barium iron oxide Ba3Fe2O6 in P21/c, no. 14 | ML-HSE06 | refractive index: 2.03
Mg3ZnCd2Se6 in R3m | ML-HSE06 | refractive index: 2.26
CaMnCr4Te4Se4 in F-43m, no. 216 | ML-HSE06 | refractive index: 2.99
Ge(SPN)2 in C2/m, no. 12 | ML-r²SCAN+rVV10 and HSE06 | refractive index: 2.64
Cu2CdSiTeSb3 in Cm | ML-r2SCAN | refractive index: 3.97
yttrium beryllium aluminum sulfide Y3BeAlS7 in P63, no. 173 | ML-HSE06 | refractive index: 2.44
cesium platinum chloride Cs2PtCl4 in P4/mmm, no. 123 | ML-r²SCAN and r²SCAN+rVV10 | refractive index: 1.634
copper iron oxide Cu3FeO3 in Amm2, no. 38 | ML-r²SCAN+U and HSE06 | refractive index: 2.47
LiUO2(PO4) in R-3, no. 148 | ML-r2SCAN | refractive index: 1.76
potassium platinum sulfide K2Pt3S4 in Fmmm, no. 69 | ML-r²SCAN and r²SCAN+rVV10 | refractive index: 2.51
magnesium vanadium oxide MgV2O4 in Cm, no. 8 | ML-r²SCAN+U and HSE06 | refractive index: 2.07
SrMnCr4Se8 in F-43m | ML-HSE06 | refractive index: 2.89